Output of a DFT surrogate for possibly hypothetical materials (not simulated directly)

We ran ML-r2SCAN meta-GGA on tetragonal SmV2TcRu3 [P4/m] (remark: 4f levels left out) and found that its estimated electronic band gap is 0.0 eV.

We ran ML-r2SCAN meta-GGA on cubic magnesium scandium sulfide [Fd-3m] and found that its static εr is 14.

We ran ML-r2SCAN meta-GGA on monoclinic Er14MgZrSe6S18 [C2] (remark: 4f levels left out) and found that its estimated electronic band gap is 1.9 eV.

We ran ML-r2SCAN meta-GGA on trigonal Sc2Ti4N [P-3m1] and found that its bulk modulus K is 103 GPa.

When iodine vacancy diffusion in triclinic C3H9IN6O [P-1] (ion charge: 2, path: the easiest) is calculated with ML-r2SCAN on a learned potential's paths, the activation barrier for hopping is 1.2 eV.

We ran ML-r2SCAN meta-GGA on the (0001) face of hexagonal BaAsC3 [P6/mmm] and found that its surface energy per unit area is 0.2 J/m².

We ran ML-r2SCAN+U on the (201) face of orthorhombic Rb4V4AsP3O20 [P212121] and found that its surface energy per unit area is 0.4 J/m².

When Mg4InZn3 [P4/mmm] is calculated with ML-r2SCAN meta-GGA, the heat of formation is -0.1 eV/atom.

When Tb3ThZr10N16 [Pm] is calculated with ML-r2SCAN meta-GGA, the room-temperature resistivity is 53 μΩ-cm.

When Sc2RhZn16 [R3m] is calculated with ML-r2SCAN meta-GGA, the αV/3 at room temperature is 17 ×10⁻⁶ K⁻¹.

When monoclinic BaBi3O4SeI [Pm] is calculated with ML-r2SCAN meta-GGA, the isotopically pure average lattice thermal conductivity at room temperature (r2SCAN, BTE) is 1.6 W/m-K.

When rhombohedral SrCa3Po4 [R-3m] is calculated with ML-DD-r2SCANH with spin-orbit coupling, the estimated electronic band gap is 2.1 eV.

When a GeSn (6.25% Sn)/AlAsSb (18.75% Sb) heterostructure, (001) orientation, at the in-plane lattice constant of Ge is calculated with ML-HSE06 + spin-orbit coupling (remark: this method failed a lab check), the band offset VBM(Ge0.9375Sn0.0625) − VBM(AlAs0.8125Sb0.1875) is 1.0 eV.

When the (010) face of monoclinic Rb2UNp2S6 [C2/m] is calculated with ML-r2SCAN+rVV10, the valence band maximum below the vacuum level is 3.4 eV.

We ran ML-HSE06 hybrid DFT on BaSrZnS3 [Pnma] and found that its electronic contribution to the dielectric constant is 4.8.

We ran ML-PBE0 on triclinic Y5AlTiGe5O21 [P1] and found that its heat of formation is -2.8 eV/atom.

When a GaAsSb (62.5% Sb)/MgSSe (75% Se) heterostructure, (001) orientation, at the in-plane lattice constant of InP is calculated with ML-HSE06 + spin-orbit coupling (remark: this method failed a lab check), the band offset CBM(MgS0.25Se0.75) − CBM(GaAs0.375Sb0.625) is 0.4 eV.

We ran ML-r2SCAN meta-GGA on LaSi on a CdTe(001) substrate and found that its interfacial energy σ is -0.8 J/m².

When the (110) face of orthorhombic manganese tetrathiomolybdate [Cmm2] (from the bulk band edges) is calculated with ML-HSE06 hybrid DFT, the valence band maximum below the vacuum level is 5.8 eV.

When amorphous As65Si9Se26 is calculated with an ML model of a learned potential, the dens. is 4.2 g/cm³.

When CuMg2ScS4 [I-42m] is calculated with ML-r2SCAN meta-GGA, the static εr is 8.

When the (011) face of monoclinic Ra2SiSe4 [Pc] is calculated with ML-r2SCAN meta-GGA, the surface energy per unit area is 0.3 J/m².

When tetragonal K3PuO4 [I4/mmm] is calculated with ML-r2SCAN meta-GGA, the valence-band hole effective mass is 9 m₀.

We ran ML-r2SCAN+rVV10 with HSE06 band edges on the baddeleyite-type ZrO2(111)/Al(001) interface and found that its electron Schottky barrier is 1.0 eV.